Estimates for ideal, clean interfaces

Crystal & Method & Remark & Work of separation [J/m²] \\
\hline
film of SiO$_2$(100) [P4$_3$2$_1$2] on Bi$_2$Se$_3$(0001) & ML-predicted r2SCAN+rVV10 & - & 0.8 \\
P6/mmm HfB2(10-11) on P-3m1 MgO2H2(0001) & ML-predicted r2SCAN+rVV10 & this method failed a lab check: work of separation & 0.67 \\
film of HoMg(100) on MnSe(100) & ML-predicted r2SCAN+rVV10 & this method failed a lab check: work of separation & 2.2 \\
wolframite-structured InTaO$_4$(−111) covered by Ni(111) & ML-predicted r2SCAN+rVV10 & this method failed a lab check: a work of adhesion's change between two substrates & 1.53 \\
film of SrRuO$_3$(010) on Tl(0001) & ML-predicted r2SCAN+rVV10 & - & 1.34 \\
Pnma SrCO3(101) on P-31m SrSb2O6(10-12) & ML-predicted r2SCAN+rVV10 & - & 1.14 \\
Fm-3m Fe3Si(110) on Im-3m W(110) & ML-predicted r2SCAN+rVV10 & - & 5.02 \\
film of bcc W(100) on RbHoSe$_2$(10-14) & ML-predicted r2SCAN+rVV10 & this method failed a lab check: work of separation & 1.44 \\
Pnma Co2Si(100) on P-3m1 Hf2N2S(01-11) & ML-predicted r2SCAN+rVV10 & this method failed a lab check: work of separation & 2.49 \\
Al-terminated 211 MAX-structured Ta$_2$AlC(0001) covered by Ca(001) & ML-predicted r2SCAN+rVV10 & this method has passed no lab check, and failed one on pairs that react & 1.83 \\
film of Ni$_2$Si(001) on Yb(111) & ML-predicted r2SCAN+rVV10 & - & 2.91 \\
film of Na(100) on Mo$_3$B$_2$(110) & ML-predicted r2SCAN+rVV10 & - & 1.65 \\
film of ZrB$_{12}$(111) on NiTe$_2$(0001) & ML-predicted r2SCAN+rVV10 & - & 1.35 \\
Ti-terminated Mn5Si3-structured Ti$_5$Si$_3$(0001) covered by Pt(001) & ML-predicted r2SCAN+rVV10 & this method has passed no lab check, and failed one on pairs that react & 5.86 \\
Pm-3m ScPd3(100) on Pca21 Bi2MoO6(100) & ML-predicted r2SCAN+rVV10 & this method failed a lab check: work of separation & 2 \\
film of As$_2$Te$_3$(100) on tetragonal BaTiO$_3$(100) & ML-predicted r2SCAN+rVV10 & - & 0.31 \\